Estimates, from a fitted model

# ML-estimated enthalpy of formation [eV per atom]; ML-estimated volume modulus [gigapascals]; ML-estimated linear thermal expansion coefficient [10⁻⁶/K]; ML-estimated Debye temperature [kelvin]
LaAl<sub>0.21</sub>Ni<sub>4.79</sub> | -0.28 140 11.8 370
Tb<sub>2</sub>WO<sub>6</sub> | -3.26 150 6.9 400
CrAu<sub>2</sub> | -0.08 130 14.7 210
Zn2C | 0.15 140 11.7 510
CoAg<sub>2</sub>SnSe<sub>4</sub> | -0.30 47 6.5 180
LiH<sub>2</sub>SI | -0.69 12 29.7 170
InPd<sub>3</sub> | -0.48 160 13.5 270
K<sub>2</sub>(N<sub>3</sub>)I | -0.56 17 39.7 200
P4/nmm TmSCl | -2.46 33 14.9 220
Ia-3d Er3Fe5O12 | -2.60 160 7.8 510
ZnMoF<sub>6</sub> | -2.66 25 19.5 310
Ca<sub>2</sub>Sb<sub>9</sub>Fe<sub>3</sub> | -0.33 70 15.4 260
Cu2Ca | -0.13 64 19.4 270
Rb<sub>9</sub>TlTe<sub>5</sub> | -1.09 13 31.5 120
Li<sub>3</sub>NaMo<sub>2</sub>O<sub>8</sub> (P-3m1, no. 164) | -2.24 49 22.0 410
O<sub>5</sub>STe | -1.28 42 15.3 310
Rb<sub>3</sub>ErBr<sub>6</sub> | -2.13 13 34.7 130
Y<sub>5</sub>Sn<sub>24</sub> | -0.38 56 17.0 200
Re<sub>3</sub>Sb<sub>7</sub> | 0.02 130 9.0 290
S<sub>0.9</sub>IBiO<sub>0.1</sub> | -0.44 24 22.5 130
K<sub>6</sub>Zn<sub>3</sub>Ag<sub>3</sub>SbO<sub>10</sub> | -1.45 52 17.2 270
Cs<sub>2</sub>NaGaCl<sub>6</sub> | -2.01 22 34.9 200
Li<sub>8</sub>CaPbO<sub>7</sub> | -2.07 90 18.4 570
Na<sub>4</sub>Ir<sub>0.85</sub>Sn<sub>0.15</sub>O<sub>4</sub> | -1.53 50 23.1 330
Pd0.8In0.2 | -0.40 160 12.8 270
YGaNi<sub>2</sub> | -0.54 100 13.6 310
C2/m Mn3Ni2S8 | -0.67 63 15.3 350
C2/c ZnO4 | -0.47 49 16.0 360
CoN<sub>3</sub> | 0.52 110 12.7 530
DyAs<sub>2</sub>BrO<sub>6</sub> | -2.09 64 11.3 330
K8SnS6 | -1.29 21 29.0 220
N2Na3Tl | 0.01 42 26.1 290